Estimated by a model fitted to DFT

chalcopyrite silver aluminum telluride (101) on top of columbite-type magnesium niobate (100) by ML-estimated r²SCAN+rVV10 -> work of interfacial separation 0.63 J/m²
cubic zinc gallate (100) on top of tetragonal PrSF(001) by ML-estimated r²SCAN+rVV10 -> work of interfacial separation 1.74 J/m²
cubic potassium zinc fluoride (110) on top of cubic germanium(110) by ML-estimated r²SCAN+rVV10 -> work of interfacial separation 0.93 J/m²
body-centered cubic tantalum(100) on top of zinc-blende silver iodide (100) by ML-estimated r²SCAN+rVV10 (remark: this method failed a lab check: work of separation) -> work of interfacial separation 1.8 J/m²
tetragonal tetrapalladium sulfide (100) on top of rhombohedral strontium nitride iodide (10-14) by ML-estimated r²SCAN+rVV10 (remark: this method failed a lab check: work of separation) -> work of interfacial separation 1.55 J/m²
face-centered cubic rhodium(111) on top of cubic magnesium stannide (110) by ML-estimated r²SCAN+rVV10 (remark: this method failed a lab check: work of separation) -> work of interfacial separation 2.94 J/m²
MgCu2-type ScNi2(110) on top of monoclinic arsenic triselenide (010) by ML-estimated r²SCAN+rVV10 (remark: this method failed a lab check: work of separation) -> work of interfacial separation 2.48 J/m²
hexagonal YGa2(11-20) on top of rhombohedral RbNdS2(0001) by ML-estimated r²SCAN+rVV10 (remark: this method failed a lab check: work of separation) -> work of interfacial separation 0.48 J/m²
Im-3m Mo(100) on Pnma SrSnO3(001) by ML-estimated r²SCAN+rVV10 (remark: this method failed a lab check: work of separation) -> work of interfacial separation 3.22 J/m²
C49 zirconium disilicide (021) on top of monoclinic Cu6Sn5(001) by ML-estimated r²SCAN+rVV10 -> work of interfacial separation 1.94 J/m²
CuPd(110) on TiO2(001) (brookite structure) by ML-estimated r²SCAN+rVV10 (remark: this method failed a lab check: a work of adhesion's change between two substrates) -> work of separation (WoS) 1.2 J/m²
orthorhombic IrGe(001) on top of cubic thallium bromide (110) by ML-estimated r²SCAN+rVV10 (remark: this method failed a lab check: work of separation) -> work of interfacial separation 0.68 J/m²
tetragonal NbRu(110) on top of orthorhombic barium iodide (100) by ML-estimated r²SCAN+rVV10 (remark: this method failed a lab check: work of separation) -> work of interfacial separation 0.87 J/m²
Fm-3m Pt(110) on P4/mbm Hf3Ge2(100) by ML-estimated r²SCAN+rVV10 -> work of interfacial separation 5.95 J/m²
hexagonal titanium(0001) on top of cubic magnesium silicide (110) by ML-estimated r²SCAN+rVV10 (remark: this method failed a lab check: work of separation) -> work of interfacial separation 2.61 J/m²
Cmce Ga(001) on I4/mmm Pt2Si(100) by ML-estimated r²SCAN+rVV10 -> work of interfacial separation 2.26 J/m²
hexagonal sodium phosphide (10-10) on top of tetragonal tellurium dioxide (101) by ML-estimated r²SCAN+rVV10 -> work of interfacial separation 1.62 J/m²
cubic BaMoO3(100) on top of orthorhombic SrCaSi(001) by ML-estimated r²SCAN+rVV10 (remark: this method failed a lab check: work of separation) -> work of interfacial separation 2.32 J/m²
tetragonal Zr3GeO8(001) on top of rhombohedral bismuth selenide (0001) by ML-estimated r²SCAN+rVV10 -> work of interfacial separation 0.3 J/m²
Pm-3m TiRe(110) on I4/mmm MoSi2(101) by ML-estimated r²SCAN+rVV10 -> work of interfacial separation 4.92 J/m²
face-centered cubic lead(110) on top of cubic LaMg(110) by ML-estimated r²SCAN+rVV10 -> work of interfacial separation 1.66 J/m²
CuPd(110) deposited on dinickel boride (101) by ML-estimated r²SCAN+rVV10 (remark: this method has passed no lab check, and failed one on pairs that react) -> work of separation (WoS) 3.84 J/m²
I41md NbAs(001) on Cmc21 K2S3(010) by ML-estimated r²SCAN+rVV10 (remark: this method failed a lab check: work of separation) -> work of interfacial separation 2.98 J/m²
orthorhombic chromium monoboride (111) on top of rhombohedral molybdenum diboride (10-11) by ML-estimated r²SCAN+rVV10 -> work of interfacial separation 4.63 J/m²
bcc cesium(110) on top of tetragonal bismuth oxyfluoride (001) by ML-estimated r²SCAN+rVV10 (remark: this method failed a lab check: work of separation) -> work of interfacial separation 0.48 J/m²
Fm-3m LaTe(100) on R-3m MgCN2(01-12) by ML-estimated r²SCAN+rVV10 (remark: this method failed a lab check: work of separation) -> work of interfacial separation 0.7 J/m²
orthorhombic perovskite yttrium scandate (001) on top of cubic magnesium silicide (110) by ML-estimated r²SCAN+rVV10 -> work of interfacial separation 1.44 J/m²
M-LiTa3O8(110) on top of orthorhombic RbO(001) by ML-estimated r²SCAN+rVV10 -> work of interfacial separation 0.58 J/m²
hexagonal ZrNi3(0001) on top of bct indium(101) by ML-estimated r²SCAN+rVV10 -> work of interfacial separation 2.59 J/m²
Pm-3m SrMg(111) on Pbcn W2C(101) by ML-estimated r²SCAN+rVV10 -> work of interfacial separation 2.89 J/m²
rhombohedral CuRhO2(01-12) on top of trigonal CaMg2As2(0001) by ML-estimated r²SCAN+rVV10 -> work of interfacial separation 1.46 J/m²
Rh(111) on Ta2C(01−12) (anti-CdI2 structure) by ML-estimated r²SCAN+rVV10 (remark: this method has passed no lab check, and failed one on pairs that react) -> work of separation (WoS) 4.78 J/m²